Estimated by a model fitted to DFT

TiRu(110) on Ni3Si(110) by ML-estimated r2SCAN+rVV10 -> work of separation 5.05 J/m²